## Cs$_{2}$Co$_{2}$PaO$_{6}$(100) [P2$_{1}$/m]
ML-r2SCAN+U results
filled surface-state position with respect to the VB maximum: 0.13 eV

## Mg$_{3}$ZnO$_{4}$(001) [P4/mmm]
ML-r²SCAN results
filled surface-state position with respect to the VB maximum: 0.16 eV

## Ca$_{3}$Mg$_{2}$As$_{2}$S$_{2}$(001) [P2$_{1}$/m]
ML-r2SCAN+rVV10 results
filled surface-state position with respect to the VB maximum: 0.17 eV

## CaMg(CO3)2 [R-3], (0001) surface
ML-r²SCAN results
filled surface-state position with respect to the VB maximum: 0.48 eV

## MnAs2O6 [P-31m], (10-10) surface
ML-r²SCAN results
filled surface-state position with respect to the VB maximum: 0.42 eV

## CoBi$_{2}$O$_{4}$(110) [P4$_{2}$/mbc]
ML-r2SCAN+U results
filled surface-state position with respect to the VB maximum: 0.24 eV

## Hf(TeO$_{3}$)$_{2}$(011) [P2$_{1}$/c]
ML-r²SCAN results
filled surface-state position with respect to the VB maximum: 0.8 eV

## Sr$_{3}$In$_{2}$P$_{4}$(001) [C2/c]
ML-r²SCAN results
filled surface-state position with respect to the VB maximum: 0.23 eV